README: all listed values are machine-learned estimates of what the stated method would give and should not be cited as calculations or measurements. Some random noise has been added.

Surrogate HSE06 predicts the pair binding energy (neutral charge states, negative if unbound) for one Mo atom in an interstitial position and the Cu interstitial in adjacent positions in the Si (Fd-3m) lattice to be about 0.7 eV.
At the surrogate r2SCAN level, the segregation energy per dopant atom for a single As atom replacing Si at the boundary between SiGe(110) and a film of RhGe (remark: an idealized interface) is about -0.7 eV.
Density functional theory with surrogate r2SCAN+rVV10 puts the relaxed work of separation for a film of Rh(111) on ZrSiO4(100) (zircon structure) with 1/4 ML of N at the interface (remark: this method failed a lab check: a work of adhesion's change between two substrates) at about 0.8 J/m².
This section concerns Si containing the Fe interstitial attached to a monovacancy with one P substituted in its first shell, whose interstitial binding energy (relative to the existing neutral cluster and a distant neutral interstitial, positive if bound) in surrogate HSE06 is 4.0 eV.
We report the surrogate r2SCAN relaxed interfacial work of separation for TiN(001) in contact with Y2O3(110) (bixbyite structure) across an interface containing 10.1 atoms/nm² of Cr (remark: not checked against measurements) as 2.08 J/m².
Within surrogate HSE06, the binding energy (separated minus paired, all defects neutral) for an extra Na atom between lattice sites as a nearest neighbour of an extra F atom between lattice sites in BeO comes to 7.55 eV.
Estimated relaxed adhesion energy (work per area to split the interface, minimized over which surface keeps the impurity) for Ag(111) in contact with TiN(001) (rock salt structure) across an interface containing 0.71 ML of N (remark: this method has passed no lab check, and failed one on pairs that react) (surrogate r2SCAN+rVV10): 0.3 J/m².
The pairing energy (isolated neutral defects minus neutral pair, positive if bound) for W occupying one Si site with H on a host lattice site as its nearest neighbour in silicon, according to surrogate HSE06, is 2.3 eV.
Note that the surrogate HSE06 neutral-state binding energy for the nearest-neighbour pair of substitutional Ti on the Sc site and an interstitial Au atom in Sc2O3 is 2.8 eV.
Q: What is the surrogate HSE06 defect binding energy (pair and separate parts all uncharged, positive means bound) for a single Mo interstitial immediately neighbouring a single La atom replacing Si in silicon? A: 2.87 eV.
